Estimated by a model fitted to DFT

Task: estimate the estimated r2SCAN+rVV10 result for LiBr (100) on top of IrP3 (100).
Answer: work of separation 0.3 J/m²

Task: estimate the estimated r2SCAN+rVV10 result for Zr2Si (101) on top of BaMg2P2 (10-11) (remark: this method failed a lab check: work of separation).
Answer: work of separation 1.46 J/m²

Q: What does estimated r2SCAN+rVV10 give for Ti5Se4 (100) on top of Rh (111)?
A: The work of separation is 2.38 J/m².

Q: What does estimated r2SCAN+rVV10 give for YCu5 (11-21) on top of BaAg2 (011)?
A: The work of separation is 1.75 J/m².

Q: What does estimated r2SCAN+rVV10 give for Ir (111) on top of K2PdCl6 (111) (remark: this method failed a lab check: work of separation)?
A: The work of separation is 1.15 J/m².

Task: estimate the estimated r2SCAN+rVV10 result for V (110) on top of hexagonal CdS (10-10) (remark: this method failed a lab check: work of separation).
Answer: work of separation 2.15 J/m²

Q: What does estimated r2SCAN+rVV10 give for Cd(0001) on PbF2(110) (fluorite structure) (remark: this method failed a lab check: a work of adhesion's change between two substrates)?
A: The work of separation is 0.36 J/m².

Task: estimate the estimated r2SCAN+rVV10 result for Sc5Si3 (10-10) on top of TaB (010).
Answer: work of separation 4.02 J/m²

Task: estimate the estimated r2SCAN+rVV10 result for Nb3Te4 (10-10) on top of NaCl (100) (remark: this method failed a lab check: work of separation).
Answer: work of separation 0.42 J/m²

Task: estimate the estimated r2SCAN+rVV10 result for AlAs (110) on top of Si (100).
Answer: work of separation 1.86 J/m²

Task: estimate the estimated r2SCAN+rVV10 result for Li (111) on top of RbSmSe2 (0001) (remark: this method failed a lab check: work of separation).
Answer: work of separation 0.31 J/m²

Task: estimate the estimated r2SCAN+rVV10 result for ScGe (111) on top of tetragonal GeO2 (110) (remark: this method failed a lab check: work of separation).
Answer: work of separation 1.3 J/m²

Task: estimate the estimated r2SCAN+rVV10 result for PdCoO2 (01-12) on top of La4Ti3O12 (0001) (remark: this method failed a lab check: work of separation).
Answer: work of separation 0.94 J/m²

Q: What does estimated r2SCAN+rVV10 give for NiSb2 (110) on top of ZnAs (010) (remark: this method failed a lab check: work of separation)?
A: The work of separation is 1.33 J/m².

Task: estimate the estimated r2SCAN+rVV10 result for Ba(110) on TiSi2(010) (C49 structure) (remark: this method has passed no lab check, and failed one on pairs that react).
Answer: work of separation 1.83 J/m²

Q: What does estimated r2SCAN+rVV10 give for P4/mbm V3B2(201) on R32 Ni3S2(10-11)?
A: The work of separation is 3.18 J/m².

Task: estimate the estimated r2SCAN+rVV10 result for YPt3 (100) on top of HfB2 (10-11).
Answer: work of separation 4.58 J/m²

Task: estimate the estimated r2SCAN+rVV10 result for InBi (001) on top of NiSb (0001).
Answer: work of separation 2.09 J/m²

Q: What does estimated r2SCAN+rVV10 give for Fm-3m Th(100) on Fm-3m Ir(100)?
A: The work of separation is 5.07 J/m².

Q: What does estimated r2SCAN+rVV10 give for Rh (111) on top of MoGe2 (001)?
A: The work of separation is 4.31 J/m².

Task: estimate the estimated r2SCAN+rVV10 result for Cmcm V2B3(010) on P6/mmm YGa2(0001).
Answer: work of separation 3.28 J/m²

Task: estimate the estimated r2SCAN+rVV10 result for the W (110)/Zr-terminated SrZrO3 (010) interface (remark: this method failed a lab check: a work of adhesion's change between two substrates).
Answer: work of separation 1.86 J/m²

Task: estimate the estimated r2SCAN+rVV10 result for P63/mmc WS2(0001) on P-3m1 BaMg2Sb2(0001).
Answer: work of separation 0.39 J/m²

Q: What does estimated r2SCAN+rVV10 give for Th3P4 (110) on top of Ag2SO4 (111)?
A: The work of separation is 1.99 J/m².

Task: estimate the estimated r2SCAN+rVV10 result for Pm-3m YPd3(100) on Pm-3m ScPt3(100).
Answer: work of separation 4.65 J/m²

Task: estimate the estimated r2SCAN+rVV10 result for In (001) on top of SiGe (110) (remark: this method failed a lab check: work of separation).
Answer: work of separation 1.58 J/m²

Task: estimate the estimated r2SCAN+rVV10 result for Nb (110) on top of hexagonal MoTe2 (0001) (remark: this method failed a lab check: work of separation).
Answer: work of separation 1.51 J/m²

Task: estimate the estimated r2SCAN+rVV10 result for Y2BiO2 (101) on top of AlB2-type YSi2 (11-20).
Answer: work of separation 1.2 J/m²

Task: estimate the estimated r2SCAN+rVV10 result for Ag2SeO4 (001) on top of LuVO4 (110).
Answer: work of separation 0.93 J/m²

Q: What does estimated r2SCAN+rVV10 give for Ca(111) on V2C(110) (ζ-Fe2N structure) (remark: this method has passed no lab check, and failed one on pairs that react)?
A: The work of separation is 2.27 J/m².

Task: estimate the estimated r2SCAN+rVV10 result for Au (110) on top of RuIn3 (101) (remark: this method failed a lab check: work of separation).
Answer: work of separation 2.62 J/m²

Task: estimate the estimated r2SCAN+rVV10 result for MoGe2 (101) on top of V3Sb (100).
Answer: work of separation 3.63 J/m²